Approximate values from a learned model for materials that may not exist:

[ML-r²SCAN] orthorhombic NiB2 in Pbca, #61 (remark: without LO-TO splitting): highest phonon wavenumber at q = 0 (without LO–TO splitting) = 937 cm⁻¹
[ML-PBEsol+U] triclinic Mn3H13P7O17 in P1, #1 (remark: without LO-TO splitting): highest phonon wavenumber at q = 0 (without LO–TO splitting) = 2916 cm⁻¹
[ML-r2SCAN+rVV10] rhombohedral TiP2Se6 in R3, #146 (remark: without LO-TO splitting): highest phonon wavenumber at q = 0 (without LO–TO splitting) = 502 cm⁻¹
[ML-r²SCAN] monoclinic CuSnAsSe3 in P2_1/m, #11 (remark: without LO-TO splitting): highest phonon wavenumber at q = 0 (without LO–TO splitting) = 215 cm⁻¹
[ML-r2SCAN0] monoclinic Pa3NbZn6O16 in C2/c, #15 (remark: without LO-TO splitting): highest phonon wavenumber at q = 0 (without LO–TO splitting) = 814 cm⁻¹
[ML-r²SCAN] ScNiBi in F-43m (remark: without LO-TO splitting): highest phonon wavenumber at q = 0 (without LO–TO splitting) = 217 cm⁻¹
[ML-r²SCAN] monoclinic RaHf(PO4)2 in C2/m, #12 (remark: without LO-TO splitting): highest phonon wavenumber at q = 0 (without LO–TO splitting) = 1194 cm⁻¹
[ML-r²SCAN] orthorhombic GaHf2TaO8 in Imm2, #44 (remark: without LO-TO splitting): highest phonon wavenumber at q = 0 (without LO–TO splitting) = 818 cm⁻¹
[ML-r²SCAN] monoclinic YAsO4 (yttrium arsenate) in P2_1/m, #11 (remark: without LO-TO splitting): highest phonon wavenumber at q = 0 (without LO–TO splitting) = 903 cm⁻¹
[ML-r²SCAN] cubic Lu3Os4Si13 in Pm-3n, #223 (remark: without LO-TO splitting): highest phonon wavenumber at q = 0 (without LO–TO splitting) = 449 cm⁻¹
[ML-r²SCAN] hexagonal Mn9AlCo3Si3 in P6_3/mmc, #194 (remark: without LO-TO splitting): highest phonon wavenumber at q = 0 (without LO–TO splitting) = 409 cm⁻¹
[ML-r²SCAN] Hf5Cu4SO11 in P-3m1 (remark: without LO-TO splitting): highest phonon wavenumber at q = 0 (without LO–TO splitting) = 795 cm⁻¹